{"formula": "In2CaS4", "sg": "Cccm", "case": "N atom occupying a S lattice site (N(S)), at the defect's most favorable μ limit", "xc": "ML-r²SCAN with HSE06 band edges", "remark": "further charges may be stable", "E_form (EF at midgap) [eV]": 3.0}
{"formula": "CaBiO(PO4)", "sg": "P-1", "case": "(001) surface", "xc": "ML-DFT (r2SCAN)", "E_surf [J/m^2]": 0.5}